| Crystal | Symmetry | Case | Theory | Remark | Result |
|---|---|---|---|---|---|
| CsC6 | P6_3/mmc | - | ML-r²SCAN | - | incompressibility 100 GPa |
| VZn on amorphous HfO2 | - | - | ML-r²SCAN | a learned potential made the glass; this method failed a lab check | gate electrode EWF 3.78 eV |
| amorphous Sn50Ga32Fe18 oxide | - | - | ML-r2SCAN+rVV10 | a learned potential made the glass | formation energy -1.86 eV/atom |
| non-crystalline Nb24N33H28Si15 (ρ = 2.616 g/cm³) | - | - | ML-r2SCAN+rVV10 | a learned potential made the glass | formation energy -0.64 eV/atom |
| YAl30Ni7Pd3 | Fm-3m | - | ML-r2SCAN+rVV10 | - | formation energy from the elements -0.49 eV/atom |
| non-crystalline Si0.81Y0.19O1.181N0.482 | - | - | ML-r²SCAN | a learned potential made the glass | predicted band gap including tail states 3.66 eV |
| V3Si/ZnO(10-10) interface | - | - | ML-r²SCAN | - | interface energy per unit area 0.60 J/m^2 |
| La in Ru at 650 K | - | - | ML-r²SCAN | - | segregation free energy at grain boundaries (ΔF_seg) -1.60 eV |
| non-crystalline Ge26Sb11Si12S51 | - | - | ML-r2SCAN+D3 | a learned potential made the glass | formation energy -0.31 eV/atom |
| amorphous Si87Ti8Mg5 oxynitride with 39% N | - | - | ML-r²SCAN | a learned potential made the glass | formation energy -2.12 eV/atom |
| BaCNSeCl(H2O) in bilayer form | - | - | ML-r2SCAN+rVV10 | this method failed a lab check | interlayer separation energy 0.518 J/m^2 |
| SrNdGaO4 | P2 | (10-1) surface | ML-r²SCAN | 4f levels left out | IP 5.33 eV |
| Sr5Ga6O14 | Cmc2_1 | - | ML-PBE0 | - | predicted electronic band gap 5.47 eV |
| Na2Tl2PbBr6 | C2/m | - | ML-r2SCAN+rVV10 | - | hole effective mass 1.04 m0 |
| InAs/Al0.5625Ga0.4375As0.4375Sb0.5625 interface, pseudomorphic on InAs(001) | - | - | ML-HSE06 + SOC | this method failed a lab check | ΔEc (Al0.5625Ga0.4375As0.4375Sb0.5625 relative to InAs) 1.08 eV |
| cubic ZnS(110) on top of CaPdF6(01-12) | - | - | ML-r2SCAN+rVV10 with HSE06 band edges | - | ΔEv (ZnS relative to CaPdF6) 3.15 eV |
| a-Mo38La62 | - | - | ML-r²SCAN | a learned potential made the glass; the modulus is about 15% above a fully relaxed glass's | Young's modulus of elasticity 34.2 GPa |
| Te2SiTiO6 | P4mm | - | ML-r2SCANh | - | static dielectric constant κ 16.1 |
| non-crystalline 77.5SiO2–17.8GeO2–4.7B2O3 (mol%) | - | - | ML-r²SCAN | a learned potential made the glass | εs 4.02 |
| film of BaS(100) on cubic ZnS(100), coincidence cell 2 | - | - | ML-r2SCAN+rVV10 | this method failed a lab check | work of interfacial separation 0.76 J/m^2 |
| non-crystalline Se9Si72S19 | - | - | ML-r2SCAN with HSE06's shift | a learned potential made the glass; this method failed a lab check | predicted optical band gap (Tauc) 1.57 eV |
| Ag2PdPt3S8 | P2/m | - | ML-HSE | - | predicted electronic band gap 0.74 eV |
| BaSrO2 | P4/mmm | - | ML-r²SCAN | - | static dielectric constant κ 47.9 |
| Mg2Cu4Ni3 | C2/m | - | ML-r²SCAN | - | predicted electronic band gap 0.00 eV |
| PbTe(110) on top of RuSi(100) | - | - | ML-r2SCAN+rVV10 with HSE06 band edges | - | ΔEv (PbTe relative to RuSi) -0.24 eV |
| non-crystalline Sb34Si15Ge9Se42 | - | - | ML-r2SCAN with HSE06's shift | a learned potential made the glass; this method failed a lab check | predicted optical band gap (Tauc) 0.82 eV |
| Fe2Co2Ag5Pt | Cccm | - | ML-r²SCAN | - | plasma energy 5.16 eV |
| lithium indium telluride | I-42d | - | ML-r2SCAN+rVV10 | - | directionally averaged lattice thermal conductivity κl at 300 K for a monoisotopic composition (Peierls–Boltzmann equation, r2SCAN) 4.4 W/(m K) |
| non-crystalline 39.7Al2O3–19Lu2O3–22.2HfO2–19SiO2 (mol%) | - | - | ML-r²SCAN | a learned potential made the glass | εs 10.6 |
| amorphous B0.6Sn0.4O1.7 deposited on GaN | - | - | ML-r2SCAN with hybrid band edges | a learned potential made the glass; this method failed a lab check | conduction band discontinuity (barrier for electrons) 0.65 eV |
| Y4GeCSb | Cmcm | - | ML-r²SCAN | - | plasma energy 2.36 eV |
| EuCaSiS4 | P21/m | (012) surface, from the bulk band edges | ML-HSE | - | IP 4.56 eV |